Surrogate-model predictions

Formula; Symmetry; System; Functional; Result
In0.5Ga0.5As, with In and Ga in alternate (001) planes (the real alloy is mostly random); -; nearest-neighbor pair of W at an In site and a Be atom occupying a Ga site; ML-HSE06; reaction energy gain for Be_Ga(-1) + W_In(+1) → Be_Ga–W_In(0) 0.25 eV
zinc-blende CdTe; F-43m; K on the Cd sublattice as a nearest neighbour of Sc on the Cd sublattice; ML-predicted HSE06; pair binding energy at total charge 0 0.32 eV
β-Ga2O3; -; Li at a site normally held by Ga adjacent to interstitial O; surrogate HSE06; stabilization energy of the pair in Li_Ga(-2) + O_i(0) → Li_Ga–O_i(-2) 0.6 eV
monoclinic HfO2; -; complex of an interstitial F atom and a single Li atom replacing Hf at nearest-neighbour separation; estimated HSE06; fixed-charge binding energy (q = -2) 1.5 eV
B3 AlAs; -; Ca_Al-Ga_As pair; ML-estimated HSE06; stabilization energy of the pair in Ca_Al(0) + Ga_As(+1) → Ca_Al–Ga_As(+1) 0.91 eV
alpha-quartz SiO2; P3221; B_Si-Nb_Si complex; ML-estimated HSE06; binding energy when E_F lies at the conduction band's bottom -0.49 eV
diamond cubic Si; Fd-3m; 1NN complex of Ag occupying one Si site with a single Sn atom replacing Si; estimated HSE06; pair binding energy at total charge -1 0.31 eV
zinc-blende GaP; -; complex of a Be atom occupying a Ga site and Si in place of one Ga atom; ML-estimated HSE06; binding energy for Be_Ga(-1) + Si_Ga(+1) → Be_Ga–Si_Ga(0) 0.34 eV
diamond (C); -; C_i defect paired with substitutional Si on the C site at nearest-neighbour distance; ML-predicted HSE06; binding energy for Si_C(0) + C_i(-1) → Si_C–C_i(-1) 2.11 eV
tetragonal SrTiO3; -; C occupying one Ti site in the first coordination shell of the Nb_Sr substitutional defect; ML-HSE06; charge-neutral pair binding energy 0.3 eV
2H-MoS2; P63/mmc; C on Mo's site next to Zn on Mo's site; estimated HSE06; binding energy of the -2 complex 0.68 eV
bulk 2H-WS2; -; nearest-neighbour configuration of a single La atom replacing W and the F-on-S substitution; ML-estimated HSE06; pair binding energy at total charge 0 1.82 eV
bixbyite In2O3; -; As atom occupying an O site paired with C at an In site; ML-HSE06; reaction energy gain for As_O(-1) + C_In(+1) → As_O–C_In(0) 2.43 eV
3C-SiC; -; As substituting for C and a single O interstitial on neighbouring sites; estimated HSE06; binding energy (Fermi level at mid-gap) -0.19 eV
wurtzite BeO; -; Cd on Be's site next to Hf on Be's site; surrogate HSE06; stabilization energy of the pair in Cd_Be(-2) + Hf_Be(-2) → Cd_Be–Hf_Be(-4) 0.22 eV
zinc-blende ZnSe; -; nearest-neighbour pair of Ta substituting for Zn and substitutional Hf on the Zn site; ML-HSE06; binding energy (positive if they attract) (Hf_Zn(+2) + Ta_Zn(+1) → Hf_Zn–Ta_Zn(+3)) -0.53 eV
h-BN; P63/mmc; N_B substitutional defect and Hf on the B sublattice on neighbouring sites; surrogate HSE06; charge-conserving binding energy for Hf_B(-1) + N_B(0) → Hf_B–N_B(-1) 2.39 eV
InGaZnO4; P2/m; one Sn atom in place of a host Zn atom immediately neighbouring substitutional Y on the Zn site, an ordered alloy; ML-estimated HSE06; binding energy (positive if they attract) (between neutral defects) -0.16 eV
rutile SnO2; -; Be occupying one Sn site with Re occupying one Sn site as its nearest neighbour; ML-estimated HSE06; binding energy (positive if they attract) (Be_Sn(-1) + Re_Sn(+3) → Be_Sn–Re_Sn(+2)) 1.83 eV
w-AlN; -; Sr_Al substitutional defect adjacent to Si substituting for Al; estimated HSE06; neutral-state association energy 5.15 eV
HfZrO4; Pc; first-neighbour pair formed by Be at an interstitial site and substitutional B on the Zr site, an ordered alloy; surrogate HSE06; energy lowering upon pairing, B_Zr(-3) + Be_i(0) → B_Zr–Be_i(-3) 1.87 eV
zinc-blende GaAs; -; K-on-Ga substitution paired with one Cu atom in place of a host Ga atom at nearest-neighbour distance; ML-predicted HSE06; binding energy for Cu_Ga(-1) + K_Ga(0) → Cu_Ga–K_Ga(-1) 0.52 eV
SiGe, ordered as zinc blende (the real alloy is random); -; K on Ge's site next to interstitial Ni; surrogate HSE06; energy released by the reaction K_Ge(-1) + Ni_i(0) → K_Ge–Ni_i(-1) 0.88 eV
wurtzite ZnO; -; Re at a Zn site next to an extra, interstitial Na atom; ML-HSE06; binding energy for Re_Zn(+1) + Na_i(+1) + 2 e⁻ → Re_Zn–Na_i(0) -0.4 eV
cuprite Cu2O; -; nearest-neighbor pair of a Zn_Cu substitution and Sc replacing a Cu atom; ML-predicted HSE06; binding energy, neutral complex from neutral partners 0.43 eV
anatase TiO2; I41/amd; substitutional arsenic on the oxygen sublattice paired with substitutional potassium on the titanium sublattice; ML-HSE06; energy released by the reaction As_O(0) + K_Ti(-3) → As_O–K_Ti(-3) 0.37 eV
rhombohedral LaAlO3; R-3c; substitutional Se on the O site and Sr at a site normally held by La side by side; ML-predicted HSE06; E_B (neutral) 1.25 eV
quartz-type GeO2; -; vacancy left by a missing Ge atom adjacent to the Ta_Ge substitutional defect; estimated HSE06; stabilization energy of the pair in Ta_Ge(+1) + v_Ge(-1) → Ta_Ge–v_Ge(0) 3.12 eV
wurtzite GaN; P63mc; In_Ga-Sr_Ga pair; ML-predicted HSE06; binding energy of the pair in charge state 0 -0.02 eV
rock-salt MgO; -; N at an O site beside Li at a Mg site; estimated HSE06; pair binding energy (Li_Mg(-1) + N_O(-1) → Li_Mg–N_O(-2)) -0.65 eV
hafnon, HfSiO4; -; complex of an interstitial Be atom and Y on the Si sublattice at nearest-neighbour separation; ML-HSE06; energy released by the reaction Y_Si(0) + Be_i(+2) → Y_Si–Be_i(+2) 0.64 eV
germanium; -; S_Ge-N_i complex; ML-HSE06; binding energy of the neutral pair 1.42 eV